Machine-learning estimates, not calculations

Calculations on a complex of a Ti_Ge substitution and the Ge vacancy in α-quartz GeO2 with ML-HSE06 (remark: shallow levels aren't counted) yield a transition level above valence band (-1/-2) of 3.87 eV.
Calculations on Mo occupying one Hf site immediately neighbouring Zn at a site normally held by Si in hafnon, HfSiO4 with estimated HSE06 yield a binding energy (positive if they attract) (Mo_Hf(+1) + Zn_Si(-2) → Mo_Hf–Zn_Si(-1)) of 1.11 eV.
With ML-HSE06, we obtain for O at a site normally held by Se with Sc at a site normally held by W as its nearest neighbour in 2H-WSe2 (remark: shallow levels aren't counted) a transition level above valence band (-1/-2) of 0.72 eV.
With estimated HSE06, we obtain for a single As atom replacing P and As on the Ga sublattice side by side in zinc-blende GaP (remark: shallow levels aren't counted) a ε(+2/+1) above the valence band maximum of 0.74 eV.
With surrogate HSE06, we obtain for C occupying one S site next to one Ba atom in place of a host W atom in 2H-WS2 (P63/mmc) (remark: shallow levels aren't counted) a ε(0/-1) above the valence band maximum of 0.69 eV.
With estimated HSE06, we obtain for the nearest-neighbour configuration of F occupying one Si site and P at a site normally held by C in 4H-SiC (remark: shallow levels aren't counted) a location of ε(-1/-2) above the valence band edge of 2.7 eV.
With ML-estimated HSE06, we obtain for Be on Hf's site next to N on O's site in HfO2 (Pca21) (remark: shallow levels aren't counted) an energy of the +2/+1 transition below the conduction band bottom of 3.94 eV.
With ML-predicted HSE06, we obtain for the Br_Te-Ga_Te pair in zinc-blende CdTe (remark: shallow levels aren't counted) a position of the +2/+1 level above the VBM of 0.13 eV.
With ML-estimated HSE06, we obtain for an extra Cu atom between lattice sites and an interstitial H atom side by side in α-GaN a binding energy (positive if they attract) (Cu_i(+1) + H_i(+1) → Cu_i–H_i(+2)) of -0.1 eV.
Calculations on a nearest-neighbor pair of an extra, interstitial F atom and a Zn atom occupying a B site in zinc-blende BAs with ML-predicted HSE06 yield a binding energy at E_F = mid-gap of -0.15 eV.
With ML-HSE06, we obtain for a nearest-neighbor pair of a boron vacancy and zirconium in place of one boron atom in cubic BN a binding energy (positive if they attract) (Zr_B(+1) + v_B(-2) → Zr_B–v_B(-1)) of 3.43 eV.
With surrogate HSE06, we obtain for Sb replacing a Si atom next to Se substituting for Si in diamond cubic Si a binding energy (positive if they attract) (between neutral defects) of 0.78 eV.
With surrogate HSE06, we obtain for a complex of B in place of one Al atom and a Se atom occupying an O site in α-Al2O3 (R-3c) a complex binding energy for total charge 0 of 1.26 eV.
Calculations on Na on In's site next to P on In's site in zinc-blende InP with ML-HSE06 (remark: shallow levels aren't counted) yield a location of ε(+1/0) above the valence band edge of 0.05 eV.
Calculations on the Ta interstitial with charge +3 in bixbyite Sc2O3 with estimated r2SCAN yield a migration energy of 2.25 eV.
With ML-estimated HSE06, we obtain for Ge on C's site next to interstitial vanadium (V, which isn't a vacancy) in C (Fd-3m) (remark: shallow levels aren't counted) a trap level Et − Ev (2+/+) of 1.71 eV.
With ML-estimated r2SCAN, we obtain for O_Nb bound to a nearest-neighbour Nb vacancy in Nb (Im-3m) (bcc) a migration barrier of 1.07 eV.
Calculations on the 1NN complex of the Si_Zr substitutional defect with In on the Zr sublattice in monoclinic ZrO2 with estimated HSE06 yield a binding energy (positive if they attract) (In_Zr(-1) + Si_Zr(-1) → In_Zr–Si_Zr(-2)) of 0.12 eV.
With ML-predicted HSE06, we obtain for Mn at a Ti site paired with N replacing an O atom in rutile TiO2 (remark: shallow levels aren't counted) a transition level above valence band (+3/-1) of 1.64 eV.
With surrogate HSE06, we obtain for Fe on Hf's site next to Y on Zr's site in HfZrO4 (Pc) (an ordered alloy) an energy gain upon Fe_Hf(-1) + Y_Zr(-1) → Fe_Hf–Y_Zr(-2) of -0.06 eV.
Calculations on a complex of C in place of one O atom and an O_i interstitial in α-quartz SiO2 with ML-estimated HSE06 yield a fixed-charge binding energy for C_O(0) + O_i(0) → C_O–O_i(0) of 4.55 eV.
Calculations on Mg on Ga's site next to S on O's site in InGaZnO4 (P2/m) (an ordered alloy) with ML-predicted HSE06 (remark: shallow levels aren't counted) yield a (+3/+1) level measured from the valence band maximum of 1.11 eV.
Calculations on the Ni interstitial next to H at an interstitial site in zinc-blende ZnS with ML-estimated HSE06 (remark: shallow levels aren't counted) yield a E(+1/-1) − E_VBM of 2.18 eV.
With ML-HSE06, we obtain for the Fe interstitial immediately neighbouring a single Sn atom replacing Si in β-Si3N4 a binding energy of the +2 complex of 0.24 eV.
With surrogate HSE06, we obtain for the nearest-neighbour configuration of the K interstitial and N occupying one O site in wurtzite ZnO (remark: shallow levels aren't counted) a +1/0 thermodynamic level (from VBM) of 0.85 eV.
With surrogate r2SCAN, we obtain for Mn(i)(+3) in GaAs (zinc-blende) a diffusion barrier of 0.82 eV.
With ML-HSE06, we obtain for the 1NN complex of Ge at a site normally held by Be with Sc substituting for Be in wurtzite BeO (P63mc) an energy lowering upon pairing, Ge_Be(-1) + Sc_Be(-1) → Ge_Be–Sc_Be(-2) of 2.02 eV.
With surrogate HSE06, we obtain for Ti in place of one Mg atom beside a C_Mg substitution in rock-salt MgO a Fermi-level-dependent binding energy at the valence band's top of -0.56 eV.
Calculations on a single Co interstitial directly beside Cu occupying one Si site in ZrSiO4 (I41/amd) with ML-HSE06 (remark: shallow levels aren't counted) yield a ε(+3/+2) − E_V of 0.13 eV.
Calculations on F substituting for O paired with interstitial Li in litharge-type SnO with ML-estimated HSE06 yield a binding energy at E_F = the conduction band's bottom of -0.18 eV.
With ML-HSE06, we obtain for Sc on Al's site next to interstitial H in zinc-blende AlAs (remark: shallow levels aren't counted) a +1/-1 charge-state transition energy above the VBM of 1.04 eV.
With ML-estimated HSE06, we obtain for a Mo_Ga substitution next to P on the Ga site in beta-Ga2O3 (remark: shallow levels aren't counted) a CBM-referenced depth of ε(+3/+2) of 1.69 eV.